Machine-learning estimates, not calculations

When fcc Ni(100) covered by cubic YIr₂(100) is calculated with ML-predicted r2SCAN+rVV10, the W_sep is 3.9 J m⁻². We ran ML-predicted r2SCAN+rVV10 on orthorhombic Cs₂P₃(100) covered by cubic CsBr(110) and found that its W_sep is 0.2 J m⁻².